Q: What does ML-DFT-r2SCAN give for amorphous Ge10Se40Te50 (remark: a learned potential made the glass)?
A: The static dielectric constant is 21.3.

Task: estimate the ML-DFT-r2SCAN result for amorphous W70Zn17Ag13 oxide (remark: a learned potential made the glass).
Answer: static dielectric constant 11.6